Estimates, from a fitted model

Columns: ML-estimated band gap E_g [electronvolts]; ML-estimated thermal conductivity k [W/(m K)]; ML-estimated bulk modulus [GPa]
GeO₇WZn₂ is 3.9 2.18 90
ZnFe₂BHO₆ is 2.2 4.30 150
HfS1.94Te0.06 is 1.7 5.2 38
CuAl₀.₁₈Sc₀.₈₂O₂ is 3.7 4.33 160
K₀.₉₄Na₀.₀₆F is 10.4 3.87 32
Mg₁.₉₆Zn₀.₀₄SiO₄ is 8.2 7.0 140
Lu₀.₄₆Pr₀.₅₄VO₄ is 3.4 5.8 120
Zn₀.₉₁Be₀.₀₉Se is 2.8 5.6 68
Al₀.₉₅In₀.₀₅N is 5.4 30.4 200
AsCsHg is 0.36 1.13 25
Ba₂As₁.₂₇Bi₀.₇₃Se₅ is 1.2 0.469 35
HoClS is 3.7 2.40 37
NdV₂BiTe₈ is 0.09 0.94 39
TiBi₆Mo₆SeO₃₂ is 3.0 1.32 55
ZnN1.88O0.12 is 3.1 4.63 64
Na2SrSnGeSe6 is 2.2 0.58 23
Sr₀.₉₂Ca₀.₀₈F₂ is 10.7 4.37 71
Eu4C2O4F5 [P-421c] is 2.5 2.23 62
Hf₀.₁₉Ti₀.₈₁Se₂ is 0.09 2.64 40
Be₂Zn₂SiTe₄Se₂ is 2.2 3.10 51
Cd₀.₈₅Hg₀.₁₅In₂S₄ is 2.2 2.50 77
GeCu₂Li₂S₄ is 2.5 2.34 60
cubic Zn₄As₂Br₃ [Pa3̄] is 2.3 1.32 35
Cd₁₂Ti₁₇(B₄O₂₉)₂ is 3.5 2.06 150
As₂CaSi is 1.5 5.0 55
Rb₂MgCl₄ is 7.5 1.13 23
ZnAgSbSe3 is 1.3 0.458 34
PrClS is 2.9 1.56 66
Cs₂SnI₄.₂₃Br₁.₇₇ is 1.4 0.377 10
SbS₂P₀.₈₅N₀.₁₅Br₆ is 2.1 0.56 10
Al₀.₂₇Ga₁.₇₃O₃ is 5.1 7.9 190
Pr₀.₁₅Nd₁.₈₅O₃ is 4.8 2.19 140